{"formula": "tetragonal intermetallic TaRh4(231) slab", "sg": "#87", "xc": "ML-r2SCAN meta-GGA", "surface energy per unit area [J m⁻²]": 2.63}
{"formula": "RhPdGe", "sg": "P-62m", "case": "(21-31) surface", "xc": "ML-r2SCAN meta-GGA", "surface energy per unit area [J m⁻²]": 1.62}